Machine-learning estimates, not calculations

## 4H-SiC, complex formed by chlorine incorporated on the silicon sublattice and tellurium incorporated on the silicon sublattice
estimated DFT-HSE06 results
complex binding energy for Fermi level at the valence band maximum (> 0 is attractive): -2.35 eV

## monoclinic ZrO2 (P21/c), Al on Zr's site next to Ta on Zr's site
ML-predicted DFT-HSE06 results
remark: shallow levels aren't counted
(-/0) defect level above the top of the valence band: 4.82 eV

## Y2O3 (Ia-3), As_i diffusion, bixbyite, 1+ charge state
ML-estimated DFT-HSE06 results
migration barrier: 1.12 eV

## anatase TiO2 (I41/amd), Cu on Ti's site next to Y on Ti's site
ML-predicted DFT-HSE06 results
remark: shallow levels aren't counted
(3-/2-) defect level above the top of the valence band: 2 eV

## 2H-MoS2 (P63/mmc), Ga on S's site next to O on S's site
ML-DFT-HSE06 results
complex binding energy for Ga_S^• + O_S^× -> (Ga_S–O_S)^• (> 0 is attractive): 0.28 eV

## Al2O3 (R-3c), diffusion of the C_Al-v_Al complex, corundum, 2- charge state
surrogate DFT-r2SCAN results
migration barrier: 2.58 eV

## GaN (P63mc), F migration by the interstitial mechanism, wurtzite, charge +1
ML-predicted DFT-r2SCAN results
migration barrier: 1.71 eV

## β-Si3N4, complex formed by sodium incorporated on the silicon sublattice and a silicon vacancy defect
ML-estimated DFT-HSE06 results
remark: shallow levels aren't counted
(2-/-) defect level below the bottom of the conduction band: 3.71 eV

## rutile SnO2, complex formed by phosphorus incorporated on the oxygen sublattice and tantalum incorporated on the tin sublattice
ML-estimated DFT-HSE06 results
complex binding energy for P_O^× + Ta_Sn^• -> (P_O–Ta_Sn)^• (> 0 is attractive): 0.06 eV

## monoclinic HfO2 (P21/c), complex formed by sodium incorporated on the hafnium sublattice and a carbon interstitial
estimated DFT-HSE06 results
remark: shallow levels aren't counted
(3-/2-) defect level above the top of the valence band: 3.95 eV

## wurtzite ZnO (P63mc), As on Zn's site next to interstitial Cr
estimated DFT-HSE06 results
complex binding energy for neutral defects (> 0 is attractive): 0.88 eV

## cubic BAs, complex formed by gallium incorporated on the boron sublattice and an arsenic vacancy defect
surrogate DFT-HSE06 results
complex binding energy for Fermi level at the conduction band minimum (> 0 is attractive): 1.58 eV

## BN (F-43m), C on N's site next to Li on B's site
ML-predicted DFT-HSE06 results
complex binding energy for C_N′ + Li_B′′ -> (C_N–Li_B)′′′ (> 0 is attractive): -2.62 eV

## HfSiO4 (I41/amd), complex formed by carbon incorporated on the silicon sublattice and zinc incorporated on the hafnium sublattice
estimated DFT-HSE06 results
complex binding energy for neutral defects (> 0 is attractive): 1.29 eV

## α-quartz SiO2 (P3221), Fe on Si's site next to Sc on Si's site
estimated DFT-HSE06 results
complex binding energy for neutral defects (> 0 is attractive): 1.08 eV

## C (Fd-3m), complex formed by a copper interstitial and a lithium interstitial
ML-predicted DFT-HSE06 results
complex binding energy for Cu_i^• + Li_i^• -> (Cu_i–Li_i)^•• (> 0 is attractive): -0.47 eV